Approximate values from a learned model for materials that may not exist (not calculations)

ML-DFT-HSE06 run on orthorhombic Cs2BaSnTe4 [P2_12_12_1] finished: estimated energy band gap = 1.92 eV
ML-DFT-HSE06 run on Co2FeV3(MoO4)6 [P1] finished: estimated energy band gap = 1.36 eV
ML-DFT-HSE06 run on cubic AgSbS2 (silver antimony disulfide) [Fd-3m] finished: estimated energy band gap = 1.01 eV
ML-DFT-HSE06 run on MgCdP2S6 [C2] finished: estimated energy band gap = 3.49 eV